# Properties predicted by machine learning for possibly hypothetical materials (not simulated directly)

We ran ML-r2SCAN with hybrid band edges on a film of amorphous Ge0.9P0.1O2.05 on 3C-SiC (remark: a learned potential made the glass; this method failed a lab check) and found that its conduction band offset Ec(Ge0.9P0.1O2.05) − Ec(3C-SiC) is 1.03 eV.